{"compound": "tetragonal Pb6LaSr (211)", "space_group": "#123", "method": "ML-DFT-r2SCAN", "surface energy [J/m²]": 0.52}
{"compound": "DyNb3", "space_group": "Pm-3m", "system": "(211) surface", "method": "ML-DFT-r2SCAN", "surface energy [J/m²]": 1.51}
{"compound": "monoclinic AcTeS (10-1)", "space_group": "#12", "method": "ML-DFT-r2SCAN", "surface energy [J/m²]": 0.38}
{"compound": "tetragonal Al5Mo3Ti2 (112)", "space_group": "#82", "method": "ML-DFT-r2SCAN", "surface energy [J/m²]": 2.08}
{"compound": "monoclinic Cu5Mn2 (001)", "space_group": "#12", "method": "ML-DFT-r2SCAN", "surface energy [J/m²]": 1.69}
{"compound": "MoCo2AsN", "space_group": "Cmcm", "system": "(010) surface", "method": "ML-DFT-r2SCAN", "surface energy [J/m²]": 1.18}
{"compound": "V2MoF7", "space_group": "P21", "system": "(101) surface", "method": "ML-r2SCAN+U", "surface energy [J/m²]": 0.78}
{"compound": "orthorhombic NiAu2Y (201)", "space_group": "#62", "method": "ML-DFT-r2SCAN", "surface energy [J/m²]": 1.23}